These calculated values have been blurred a little, so none is exact

* GeO2 [P3121], N migration by the interstitial mechanism, α-quartz, charge +3: approximate r2SCAN migration barrier Em in the [0 0 1] direction 1.1 eV
* 3C-carborundum, diffusion of interstitial Mn, +2 charge state, unpaired electrons: 5: approximate HSE06 3D migration barrier 2.26 eV
* SiO2 [P3221], Zn migration by the interstitial mechanism, α-quartz, charge +2: approximate r2SCAN migration barrier Em in the [0 0 1] direction 0.04 eV
* HfO2 [P21/c], Ar migration by the interstitial mechanism, monoclinic, charge 0: approximate HSE06 E_mig within the (1 0 0) plane 2.79 eV
* zinc-blende boron monoarsenide, diffusion of interstitial Hf, neutral: approximate r2SCAN 3D migration barrier 2.4 eV
* θ-aluminum(III) oxide, diffusion of interstitial Na, +1 charge state: approximate HSE06 migration barrier Em in the [0 1 0] direction 0.48 eV
* orthorhombic disilicon dinitride oxide, diffusion of interstitial Ni, neutral: approximate HSE06 migration barrier Em in the [0 0 1] direction 0.58 eV
* fcc platinum, vacancy-mediated In diffusion on the Pt sublattice: approximate r2SCAN 3D migration barrier 1.24 eV
* ordered crystalline indium gallium zinc oxide, diffusion of interstitial Fe, +2 charge state, unpaired electrons: 4: approximate r2SCAN migration barrier Em in the [0 1 0] direction 0.84 eV
* hexagonal lanthanum sesquioxide, diffusion of interstitial Li, +1 charge state: approximate r2SCAN (remark: The lowest form's or the saddle's largest moves, in the smaller cell and then in HSE06, add up to over 0.8 Å, so HSE06's value is less sure) E_mig within the (0 0 1) plane 0.23 eV